A fitted model's guesses for real and hypothetical materials (not simulated directly)

With ML-r2SCAN with HSE06 band edges, we obtain for substitutional C on the O site (C_O) in AlSiO3 [P-31m, trigonal] (remark: further charges may be stable) a (-1/0) thermodynamic transition level above the valence band edge of 2.68 eV.

With ML-r2SCAN+rVV10 with HSE06 band edges, we obtain for a vacant O site (Va_O) in C4H6N2O4S [C2/c, monoclinic] (remark: further charges may be stable) a (-1/0) thermodynamic transition level above the valence band edge of 4.16 eV.

Calculations on a vacant Sn site (Va_Sn) in Be2Sn3O8 [P6_3mc, hexagonal] with ML-HSE06 (remark: further charges may be stable) yield a (-1/0) thermodynamic transition level above the valence band edge of 2.06 eV.

With ML-r2SCAN+rVV10 with HSE06 band edges, we obtain for a vacant Se site (Va_Se) in BiInSe3 [R3m, rhombohedral] (remark: further charges may be stable) a (-1/0) thermodynamic transition level above the valence band edge of 1.11 eV.

With ML-r2SCAN+rVV10 with HSE06 band edges, we obtain for substitutional N on the Te site (N_Te) in BiSbTe3 [R3m, rhombohedral] (remark: further charges may be stable) a (-1/0) thermodynamic transition level above the valence band edge of 0.00 eV.

Calculations on Al on Si's site in BaY2Si2O7F2 [P-1] with ML-r2SCAN with HSE06 band edges (remark: further charges may be stable) yield a (-1/0) thermodynamic transition level above the valence band edge of 1.46 eV.

With ML-r2SCAN+rVV10 with HSE06 band edges, we obtain for a Sb antisite on the As site (Sb_As) in Li4Sr4Sb3As [Pm, monoclinic] (remark: further charges may be stable) a (-1/0) thermodynamic transition level above the valence band edge of 1.54 eV.

Calculations on Be on B's site in MgAl(BO3)F2 [P-62c] with ML-r2SCAN with HSE06 band edges (remark: further charges may be stable) yield a (-1/0) thermodynamic transition level above the valence band edge of 2.33 eV.